Surrogate-model predictions

formula, functional, work of interfacial separation [J m-2]
ScNi2(110) with a TaGe2(10-10) overlayer, surrogate r2SCAN+rVV10, 4.13
I4/mmm TaNi2(110) on Pm-3m AuZn(110), surrogate r2SCAN+rVV10, 3.38